In0.0625Al0.9375N/Al0.125Ga0.875N on Al0.1875Ga0.8125N(0001) was studied in ML-HSE06 with spin–orbit coupling (remark: this method failed a lab check), where its conduction band step from In0.0625Al0.9375N to Al0.125Ga0.875N equals -0.8 eV.
In0.0625Al0.9375As/Al0.8125Ga0.1875As0.4375Sb0.5625 on GaP(001) was studied in ML-HSE06 with spin–orbit coupling (remark: this method failed a lab check), where its conduction band step from In0.0625Al0.9375As to Al0.8125Ga0.1875As0.4375Sb0.5625 equals -0.1 eV.
the In0.3125Ga0.6875As0.25P0.75/MgS interface, pseudomorphic on InP(110) was studied in ML-HSE06 with spin–orbit coupling (remark: this method failed a lab check), where its conduction band step from In0.3125Ga0.6875As0.25P0.75 to MgS equals 0.9 eV.
the InxGa1−xAs (x = 0.5625)/In0.125Al0.875As0.1875Sb0.8125 interface, pseudomorphic on In0.75Al0.25As(001) was studied in ML-HSE06 with spin–orbit coupling (remark: this method failed a lab check), where its conduction band step from In0.5625Ga0.4375As to In0.125Al0.875As0.1875Sb0.8125 equals 1.1 eV.
Within ML-HSE06 with spin–orbit coupling, In0.0625Al0.75Ga0.1875Sb/Hg0.25Zn0.1875Mg0.5625Se on InP(001) (remark: this method failed a lab check) is found to have a conduction band step from In0.0625Al0.75Ga0.1875Sb to Hg0.25Zn0.1875Mg0.5625Se of -0.7 eV.
Within ML-HSE06 with spin–orbit coupling, In0.3125Al0.6875N/In0.1875Al0.8125N on Al0.1875Ga0.8125N(0001) (remark: this method failed a lab check) is found to have a conduction band step from In0.3125Al0.6875N to In0.1875Al0.8125N of 0.6 eV.
Within ML-HSE06 with spin–orbit coupling, In0.6875Ga0.3125As/InAs0.4375P0.5625 on InAs(001) (remark: this method failed a lab check) is found to have a conduction band step from In0.6875Ga0.3125As to InAs0.4375P0.5625 of 0.3 eV.
the In0.125Al0.5Ga0.375N/AlxGa1−xN (x = 0.6875) interface, pseudomorphic on GaN(10−10) was studied in ML-HSE06 with spin–orbit coupling (remark: this method failed a lab check), where its conduction band step from In0.125Al0.5Ga0.375N to Al0.6875Ga0.3125N equals 0.6 eV.
Within ML-HSE06 with spin–orbit coupling, the In0.625Ga0.375As0.0625P0.9375/In0.8125Al0.1875As0.8125P0.1875 interface, pseudomorphic on GaAs(001) (remark: this method failed a lab check) is found to have a conduction band step from In0.625Ga0.375As0.0625P0.9375 to In0.8125Al0.1875As0.8125P0.1875 of -0.2 eV.
Within ML-HSE06 with spin–orbit coupling, the In0.1875Ga0.8125As0.25Sb0.75/Al0.5625Ga0.4375As0.0625Sb0.9375 interface, pseudomorphic on GaSb(110) (remark: this method failed a lab check) is found to have a conduction band step from In0.1875Ga0.8125As0.25Sb0.75 to Al0.5625Ga0.4375As0.0625Sb0.9375 of 0.8 eV.
Within ML-HSE06 with spin–orbit coupling, the Si1−xGex (x = 0.65625)/MgS interface, pseudomorphic on GaAs(110) (remark: this method failed a lab check) is found to have a conduction band step from Si0.34375Ge0.65625 to MgS of 0.5 eV.
Within ML-HSE06 with spin–orbit coupling, the In0.5625Ga0.4375As0.875Sb0.125/In0.25Al0.75As0.875P0.125 interface, pseudomorphic on In0.375Al0.625As(001) (remark: this method failed a lab check) is found to have a conduction band step from In0.5625Ga0.4375As0.875Sb0.125 to In0.25Al0.75As0.875P0.125 of 0.8 eV.
Within ML-HSE06 with spin–orbit coupling, Zn0.9375Cd0.0625Te/In0.5625Al0.125Ga0.3125As0.5Sb0.5 on GaSb(001) (remark: this method failed a lab check) is found to have a conduction band step from Zn0.9375Cd0.0625Te to In0.5625Al0.125Ga0.3125As0.5Sb0.5 of -1.0 eV.
Within ML-HSE06 with spin–orbit coupling, In0.5625Ga0.4375As0.9375P0.0625/In0.25Ga0.75P0.125Sb0.875 on In0.3125Al0.6875P(001) (remark: this method failed a lab check) is found to have a conduction band step from In0.5625Ga0.4375As0.9375P0.0625 to In0.25Ga0.75P0.125Sb0.875 of 0.3 eV.
InAs/In0.1875Al0.8125As0.5625Sb0.4375 on InAs(110) was studied in ML-HSE06 with spin–orbit coupling (remark: this method failed a lab check), where its conduction band step from InAs to In0.1875Al0.8125As0.5625Sb0.4375 equals 1.1 eV.
the AlAs/ZnSe interface, pseudomorphic on GaAs0.875P0.125(110) was studied in ML-HSE06 with spin–orbit coupling (remark: this method failed a lab check), where its conduction band step from AlAs to ZnSe equals -0.1 eV.
Within ML-HSE06 with spin–orbit coupling, the Ge/Si1−xSnx (x = 0.0625) interface, pseudomorphic on GaAs(110) (remark: this method failed a lab check) is found to have a conduction band step from Ge to Si0.9375Sn0.0625 of -0.4 eV.
Within ML-HSE06 with spin–orbit coupling, the InxGa1−xP (x = 0.25)/Si1−xSnx (x = 0.125) interface, pseudomorphic on Ge(110) (remark: this method failed a lab check) is found to have a conduction band step from In0.25Ga0.75P to Si0.875Sn0.125 of -0.5 eV.
the InP/In0.8125Ga0.1875As0.625P0.375 interface, pseudomorphic on Zn0.0625Cd0.9375Se(001) was studied in ML-HSE06 with spin–orbit coupling (remark: this method failed a lab check), where its conduction band step from InP to In0.8125Ga0.1875As0.625P0.375 equals -0.3 eV.
the AlxGa1−xAs (x = 0.4375)/InxAl1−xP (x = 0.375) interface, pseudomorphic on In0.1875Al0.8125As(001) was studied in ML-HSE06 with spin–orbit coupling (remark: this method failed a lab check), where its conduction band step from Al0.4375Ga0.5625As to In0.375Al0.625P equals -0.3 eV.
Within ML-HSE06 with spin–orbit coupling, CdTe/Hg0.6875Cd0.3125S0.125Se0.0625Te0.8125 on CdTe(001) (remark: this method failed a lab check) is found to have a conduction band step from CdTe to Hg0.6875Cd0.3125S0.125Se0.0625Te0.8125 of -1.0 eV.
Within ML-HSE06 with spin–orbit coupling, the ZnxMg1−xSe (x = 0.8125)/In0.1875Al0.8125As0.6875Sb0.3125 interface, pseudomorphic on InP(001) (remark: this method failed a lab check) is found to have a conduction band step from Zn0.8125Mg0.1875Se to In0.1875Al0.8125As0.6875Sb0.3125 of 0.4 eV.
Hg0.25Zn0.75S0.9375Te0.0625/Ge0.9375Sn0.0625 on GaAs(001) was studied in ML-HSE06 with spin–orbit coupling (remark: this method failed a lab check), where its conduction band step from Hg0.25Zn0.75S0.9375Te0.0625 to Ge0.9375Sn0.0625 equals 0.2 eV.
Within ML-HSE06 with spin–orbit coupling, Zn0.75Mg0.25Se/In0.125Ga0.875P on InP(001) (remark: this method failed a lab check) is found to have a conduction band step from Zn0.75Mg0.25Se to In0.125Ga0.875P of -0.2 eV.